Estimates from a network trained on simulations for real and hypothetical materials:

When loellingite FeAs2(101) deposited on cubic SrSe(100) is calculated with ML-r2SCAN+rVV10 with HSE06 band edges, the valence band discontinuity ΔEv (positive if higher in FeAs2) is 0.97 eV.

We ran ML-r2SCAN+rVV10 with HSE06 band edges on tetragonal MgSiAs2(001) deposited on hexagonal BaNiO3(10-10) and found that its valence band discontinuity ΔEv (positive if higher in MgSiAs2) is 1.82 eV.

When tetragonal Ca4As2O(101) deposited on cubic GaAs(110) is calculated with ML-r2SCAN+rVV10 with HSE06 band edges, the valence band discontinuity ΔEv (positive if higher in Ca4As2O) is 0.03 eV.

We ran ML-r2SCAN+rVV10 with HSE06 band edges on tetragonal CuAlSe2(101) deposited on tetragonal ZrO2(001) and found that its valence band discontinuity ΔEv (positive if higher in CuAlSe2) is 3.76 eV.

When cubic ZrO2(110) deposited on tetragonal HgCdTe2(100) [zincblende (110)] is calculated with ML-r2SCAN+rVV10 with HSE06 band edges, the valence band discontinuity ΔEv (positive if higher in ZrO2) is -2.72 eV.

When Pmc21 AlGaN2(100) [wurtzite (11-20)] on Fdd2 Ag2O3(110) is calculated with ML-r2SCAN+rVV10 with HSE06 band edges, the valence band discontinuity ΔEv (positive if higher in AlGaN2) is 0.30 eV.

When cubic La2O3(110) deposited on β-K2SO4(001) is calculated with ML-r2SCAN+rVV10 with HSE06 band edges, the valence band discontinuity ΔEv (positive if higher in La2O3) is 1.71 eV.

When trigonal CaMg2N2(0001) deposited on cubic LaAlO3(100) is calculated with ML-r2SCAN+rVV10 with HSE06 band edges, the valence band discontinuity ΔEv (positive if higher in CaMg2N2) is 2.47 eV.

When orthorhombic P(010) deposited on orthorhombic Rh2S3(100) is calculated with ML-r2SCAN+rVV10 with HSE06 band edges, the valence band discontinuity ΔEv (positive if higher in P) is 0.48 eV.

When rhombohedral Sb2TeSe2(0001) deposited on rhombohedral MnTiO3(0001) is calculated with ML-r2SCAN+rVV10 with HSE06 band edges, the valence band discontinuity ΔEv (positive if higher in Sb2TeSe2) is 0.37 eV.

When orthorhombic LaInO3(110) deposited on orthorhombic Li2PdO2(001) is calculated with ML-r2SCAN+rVV10 with HSE06 band edges, the valence band discontinuity ΔEv (positive if higher in LaInO3) is -1.02 eV.

We ran ML-r2SCAN+rVV10 with HSE06 band edges on cubic BAs(110) deposited on hexagonal CdS(10-10) and found that its valence band discontinuity ΔEv (positive if higher in BAs) is 1.38 eV.

When antifluorite Na2Te(110) deposited on hexagonal ZnO(10-10), coincidence cell 4 is calculated with ML-r2SCAN+rVV10 with HSE06 band edges, the valence band discontinuity ΔEv (positive if higher in Na2Te) is 1.14 eV.

When trigonal CaMg2As2(0001) deposited on tetragonal HgI2(001) is calculated with ML-r2SCAN+rVV10 with HSE06 band edges, the valence band discontinuity ΔEv (positive if higher in CaMg2As2) is 1.70 eV.

When orthorhombic BaGeO3(001) deposited on monoclinic Y2SiO5(11-1) is calculated with ML-r2SCAN+rVV10 with HSE06 band edges, the valence band discontinuity ΔEv (positive if higher in BaGeO3) is -0.41 eV.

When trigonal La2O3(0001) deposited on hexagonal CdSe(0001)A is calculated with ML-r2SCAN+rVV10 with HSE06 band edges, the valence band discontinuity ΔEv (positive if higher in La2O3) is -1.34 eV.

We ran ML-r2SCAN+rVV10 with HSE06 band edges on P42/mnm SnO2(100) on R-3m GeSb2Te4(0001) and found that its valence band discontinuity ΔEv (positive if higher in SnO2) is -3.44 eV.

When orthorhombic SrCO3(001) deposited on hexagonal LiO(10-10) is calculated with ML-r2SCAN+rVV10 with HSE06 band edges, the valence band discontinuity ΔEv (positive if higher in SrCO3) is -1.13 eV.

When cubic NaF(100) deposited on hexagonal LiO(10-10), coincidence cell 3 is calculated with ML-r2SCAN+rVV10 with HSE06 band edges, the valence band discontinuity ΔEv (positive if higher in NaF) is -3.52 eV.

When cubic RbCl(100) deposited on monoclinic Nb2O5(100) is calculated with ML-r2SCAN+rVV10 with HSE06 band edges, the valence band discontinuity ΔEv (positive if higher in RbCl) is 0.57 eV.

When ferroelectric orthorhombic HfO2(210) deposited on orthorhombic GeAsSe(001) is calculated with ML-r2SCAN+rVV10 with HSE06 band edges, the valence band discontinuity ΔEv (positive if higher in HfO2) is -1.12 eV.

We ran ML-r2SCAN+rVV10 with HSE06 band edges on orthorhombic BaCl2(100) deposited on hexagonal BaAgSb(11-20) and found that its valence band discontinuity ΔEv (positive if higher in BaCl2) is -4.54 eV.

When orthorhombic YF3(010) deposited on PuBr3-type DyCl3(001) is calculated with ML-r2SCAN+rVV10 with HSE06 band edges (remark: 4f levels left out), the valence band discontinuity ΔEv (positive if higher in YF3) is -2.68 eV.

When P4/nmm BaHCl(001) on Pnma Sb2Se3(101), fit 2 is calculated with ML-r2SCAN+rVV10 with HSE06 band edges, the valence band discontinuity ΔEv (positive if higher in BaHCl) is -0.50 eV.

We ran ML-r2SCAN+rVV10 with HSE06 band edges on tetragonal HfO2(101) deposited on trigonal CaMg2As2(0001), coincidence cell 2 and found that its valence band discontinuity ΔEv (positive if higher in HfO2) is -3.98 eV.

We ran ML-r2SCAN+rVV10 with HSE06 band edges on monoclinic SrAl4O7(110) deposited on cubic ZnSe(111)B, coincidence cell 3 and found that its valence band discontinuity ΔEv (positive if higher in SrAl4O7) is -1.90 eV.

We ran ML-r2SCAN+rVV10 with HSE06 band edges on R-3c PrAlO3(01-12) on F-43m GaAs(100), fit 2 (remark: 4f levels left out) and found that its valence band discontinuity ΔEv (positive if higher in PrAlO3) is -2.83 eV.

When 4H-CdBr2(0001) [4H polytype] deposited on zinc-blende BeTe(110) is calculated with ML-r2SCAN+rVV10 with HSE06 band edges, the valence band discontinuity ΔEv (positive if higher in CdBr2) is -2.41 eV.

When orthorhombic Al4CO4(110) deposited on tetragonal Zr3GeO8(101), coincidence cell 2 is calculated with ML-r2SCAN+rVV10 with HSE06 band edges, the valence band discontinuity ΔEv (positive if higher in Al4CO4) is 1.03 eV.

When hexagonal WSe2(0001) deposited on cubic SiGe(110) is calculated with ML-r2SCAN+rVV10 with HSE06 band edges, the valence band discontinuity ΔEv (positive if higher in WSe2) is -0.24 eV.

When rhombohedral RbErO2(0001) deposited on tetragonal SrMoO4(001) is calculated with ML-r2SCAN+rVV10 with HSE06 band edges (remark: 4f levels left out), the valence band discontinuity ΔEv (positive if higher in RbErO2) is 4.14 eV.

We ran ML-r2SCAN+rVV10 with HSE06 band edges on hexagonal AlN(10-10) deposited on tetragonal HgCdTe2(100) [zincblende (110)] and found that its valence band discontinuity ΔEv (positive if higher in AlN) is -1.84 eV.